These calculated values have been blurred a little, so none is exact.

The approximate r2SCAN data give the ΔE<sub>seg</sub> (deepest site) for Si in hcp Co at 850 K as -0.1 eV.
The approximate r2SCAN functional places the ΔE<sub>seg</sub> (deepest site) for the Ta host with Zr solute at T = 700 K at -0.88 eV.
Checked the approximate r2SCAN ΔE<sub>seg</sub> (deepest site) for the Ti host with Pb solute at T = 600 K and got -0.55 eV.
In this work, the ΔE<sub>seg</sub> (deepest site) for the Rh host with Ca solute at T = 800 K at the approximate r2SCAN level is about -1.68 eV.
With the approximate r2SCAN functional, the ΔE<sub>seg</sub> (deepest site) for Ir in Al at 850 K works out to -0.76 eV.
